Estimates, from a fitted model

For each compound: ML-estimated formation energy [eV atom⁻¹]; ML-estimated Debye temperature [K]; ML-estimated volume per atom [Å³ per atom]
Ir6Pd2Sc5 is -0.8 290 16.35
V2Ni is -0.12 440 12.85
LiTe5 is -0.25 150 31.1
Hf0.7Zr0.3SiO4 is -3.5 630 10.91
TeBr is -0.25 140 33.5
FOPr is -4.2 380 15.18
EuAu2 is -0.75 160 23.2
Ag5H8 is 0.23 250 10.60
Sc5.1Y0.9O5.4 [I4/mmm] is -3.1 620 12.42
Cs6Br4O2 is -1.7 110 38.9
As2OsS5 is -0.30 210 21.0
Cu15Ge4 is -0.03 330 12.44
AgH2BrO is -0.75 180 14.85
Zr0.97Sc0.03O1.9009 is -3.8 590 11.42
SrSiAlO4F is -3.6 600 11.49
manganese tellurite is -1.5 310 14.67
InAg is -0.07 180 20.2
Mn2Gd2O7 is -2.9 530 11.33
BaNa3B2H3F14 is -2.9 290 12.25
GdSBr is -2.3 200 27.6
MgZn3 is -0.10 340 16.18
iron monoantimonide is -0.08 320 17.70
CaSbF7 is -3.0 280 16.40
Sn3In is -0.06 160 26.8